{"compound": "NbTiCaNaO₆", "space_group": "R3m", "method": "ML-DD-r²SCANH with spin-orbit coupling", "predicted band-gap energy [eV]": 4.26}
{"compound": "RhSbO₄", "space_group": "P2₁/c", "method": "ML-HSE", "predicted band-gap energy [eV]": 2.28}
{"compound": "BeGeTeO₆", "space_group": "P4₂nm", "method": "ML-HSE", "predicted band-gap energy [eV]": 3.55}
{"compound": "C11H16I4", "space_group": "P21", "method": "ML-HSE", "predicted band-gap energy [eV]": 3.10}
{"compound": "Al₂ZnSiN₄", "space_group": "I4̄", "method": "ML-DD-r²SCANH with spin-orbit coupling", "predicted band-gap energy [eV]": 5.45}
{"compound": "Li₂NaSiF₈", "space_group": "P1̄", "method": "ML-HSE", "predicted band-gap energy [eV]": 4.08}
{"compound": "Y12AuTa3O28", "space_group": "P2", "method": "ML-HSE", "predicted band-gap energy [eV]": 2.77}
{"compound": "TiNa₂O₂S", "space_group": "Cmcm", "method": "ML-G0W0 with spin-orbit coupling", "predicted band-gap energy [eV]": 4.63}
{"compound": "AcB3O6", "space_group": "R-3c", "method": "ML-HSE", "predicted band-gap energy [eV]": 6.74}
{"compound": "SnLi₄Se₄", "space_group": "Pmn2₁", "method": "ML-HSE", "predicted band-gap energy [eV]": 2.77}
{"compound": "Fe4Ni2Pt", "space_group": "P4/mmm", "method": "ML-HSE", "predicted band-gap energy [eV]": 0.00}
{"compound": "Sc₄Hf₂Y₂Ca₄As₁₁", "space_group": "P2/m", "method": "ML-HSE", "predicted band-gap energy [eV]": 0.00}
{"compound": "Cu₃YTe₃", "space_group": "R3̄", "method": "ML-GW (G0W0 from r²SCAN)", "predicted band-gap energy [eV]": 1.17}
{"compound": "LaAcCuS4", "space_group": "I4mm", "method": "ML-HSE", "predicted band-gap energy [eV]": 0.00}
{"compound": "Tl3V2In3P4O24", "space_group": "P-3m1", "method": "ML-HSE", "predicted band-gap energy [eV]": 3.06}
{"compound": "K₂CsTeI", "space_group": "Imm2", "method": "ML-HSE", "predicted band-gap energy [eV]": 2.94}